formula & symmetry & case & method & result \\
\hline
TaV2Fe6Ni3N4 & Pmn21 & - & ML-r2SCAN & real dielectric function ε1(633 nm) 3 \\
ordered SnSe0.5Te0.5 & P3 & - & ML-r2SCAN+rVV10 & C44 16 GPa \\
C2Cu4SSn & P-6m2 & - & ML-r2SCAN & C13 56 GPa \\
Mn2O6SnSr & R3 & calculated at 300 K & ML-r2SCAN+U & 4ph percentage of the scattering rate of heat-carrying modes 4.7 \\